Rough figures, taken from calculations and perturbed at random

Q: What does approximate HSE06 give for the nearest-neighbour configuration of a single Al vacancy and substitutional Zr on the Al site in wurtzite AlN (remark: v_Al can rearrange into a lower defect)?
A: The binding energy (positive if they attract) (Fermi level at the conduction band's bottom) is 0.98 eV.